Task: estimate the ML-r2SCAN result for Ag3PtH8 (silver platinum hydride) [C222, #21].
Answer: plasma energy ħω_p 3.66 eV

Task: estimate the ML-r2SCAN result for a PtOF2(1 0 0) slab [C2/m, #12].
Answer: ionization energy 7.93 eV

Q: What does ML-r2SCAN+rVV10 with HSE06 band edges give for I4/m Zr5Te4(110) on I-42m Cu2WS4(001) (remark: this method failed a lab check)?
A: The electron barrier height is 0.45 eV.

Task: estimate the ML-r2SCAN result for zinc monoantimonide (ZnSb) [Pnma, #62].
Answer: shear modulus μ 26.5 GPa

Q: What does ML-r2SCAN+rVV10 with HSE06 band edges give for 1L-h-BN/In(101) (remark: this method failed a lab check)?
A: The electron barrier height is 2.52 eV.

Task: estimate the ML-r2SCAN+rVV10 result for Na2TeI6 [P2/c, #13].
Answer: formation enthalpy -0.71 eV atom⁻¹

Q: What does ML-r2SCAN with HSE06 band edges give for the CuAl/InGaP2(001) interface (remark: this method failed a lab check)?
A: The electron barrier height is 0.77 eV.

Q: What does ML-r2SCAN+rVV10 with HSE06 band edges give for trigonal Pr2O3(0001) with a hexagonal Co(0001) overlayer (remark: this method failed a lab check; 4f levels left out)?
A: The electron barrier height is 1.84 eV.

Q: What does ML-r2SCAN with hybrid band edges give for ZrO2 deposited on 1L-WS2 (remark: a learned potential made the glass; this method failed a lab check)?
A: The CBO (ZrO2 − WS2) is 1.41 eV.

Q: What does ML-r2SCAN give for Y2Mn2Al2C [C2/m]?
A: The shear modulus μ is 59 GPa.

Q: What does ML-r2SCAN give for Hf3Zr3Cu4Ni4Ir3Rh3 [F-43m, #216]?
A: The incompressibility is 201 GPa.

Task: estimate the ML-r2SCAN+rVV10 with HSE06 band edges result for an InPO4(010)/tetragonal HfO2(101) heterostructure.
Answer: VBO (InPO4 − HfO2) -0.83 eV

Task: estimate the ML-r2SCAN+rVV10 with HSE06 band edges result for 1L-MoSe2/ZrTe2 (remark: this method failed a lab check).
Answer: electron barrier height 1.16 eV

Task: estimate the ML-r2SCAN result for AcGaAs2 (actinium gallium arsenide) [Cmc2_1, #36].
Answer: incompressibility 60 GPa

Task: estimate the ML-r2SCAN result for the Ti-Ru-Cu-Ag compound Ti4RuCu2Ag [R-3m, #166].
Answer: formation enthalpy -0.20 eV atom⁻¹

Q: What does ML-r2SCAN+rVV10 give for Sc3PbS (scandium lead sulfide) [Cmcm, #63]?
A: The shear modulus μ is 46.3 GPa.

Q: What does ML-r2SCAN+rVV10 with HSE06 band edges give for Ba3P14(011) with an Au(111) overlayer (remark: this method failed a lab check)?
A: The electron barrier height is 1.00 eV.

Task: estimate the ML-r2SCAN+rVV10 with HSE06 band edges result for InAs(100) with a MgAg(111) overlayer (remark: this method failed a lab check).
Answer: electron barrier height -0.31 eV

Q: What does ML-r2SCAN give for a neutral La monovacancy in MgLaNS [Cmcm, #63] (lanthanum chemical potential at its upper limit)?
A: The energy of formation is 7.86 eV.

Task: estimate the ML-r2SCAN+rVV10 with HSE06 band edges result for Os(0001) on YPO4(100) (zircon structure).
Answer: electron barrier height 3.90 eV

Q: What does ML-r2SCAN give for amorphous tellurium tantalum oxide (Ta/(Te+Ta) = 0.21) (remark: a learned potential made the glass)?
A: The dielectric constant κ (static) is 23.8.

Task: estimate the ML-r2SCAN result for Rb2Ba2CaYIO9 [Pmna, #53].
Answer: m_e* 0.65 m₀

Q: What does ML-r2SCAN, quasi-harmonic to first order give for Co6Sn2B (cobalt tin boride) [Fm-3m, #225]?
A: The r²SCAN orientation-averaged coefficient of linear thermal expansion at room temperature is 16.0 ×10⁻⁶ K⁻¹.

Task: estimate the ML-HSE06+SOC result for GaAs0.9375Sb0.0625/InP on GaAs(110) (remark: this method failed a lab check).
Answer: VBO (GaAs0.9375Sb0.0625 − InP) 0.33 eV

Task: estimate the ML-r2SCAN result for a Ti3O3N2(1 1 0) slab [Cmcm, #63].
Answer: ionization energy 6.24 eV

Q: What does ML-r2SCAN+rVV10 give for amorphous Sb2Te58S40 (remark: a learned potential made the glass)?
A: The Young's modulus is 17.3 GPa.

Task: estimate the ML-r2SCAN+U result for a neutral O monovacancy in MnCoSiO5 [Pnnm, #58] (oxygen chemical potential at its upper limit).
Answer: energy of formation 3.12 eV

Task: estimate the ML-r2SCAN result for strontium chromate (SrCrO4) [Cmcm, #63].
Answer: m_e* 2.39 m₀

Q: What does ML-r2SCAN+U give for Ca4NiO6 (calcium nickel oxide) [R-3c, #167]?
A: The electronic contribution to the dielectric constant is 4.96.

Q: What does ML-r2SCAN+rVV10 with HSE06 band edges give for P incorporated on the S sublattice in tungsten disulfide (WS2) [P6_3/mmc, #194] (at the defect's most favorable μ limit) (remark: further charges may be stable)?
A: The defect formation energy E^f for a mid-gap Fermi level is 0.45 eV.

Q: What does ML-r2SCAN give for ZnNiAs (zinc nickel arsenide) [P-62m, #189]?
A: The incompressibility is 121 GPa.

Q: What does ML-r2SCAN+rVV10 give for LaH2(111)/rhombohedral LaAlO3(10-14), coincidence cell 2 (remark: this method failed a lab check)?
A: The ideal work of separation (W_sep) is 1.39 J m-2.